Ba3SnGe3Se [Pnma], Sn on Ge's site; an ML model of the study of a defect (r2SCAN+rVV10, against HSE06's band edges) (remark: further charges may be stable); defect's formation energy in mid-gap, under the growth that favours it: 0.04 eV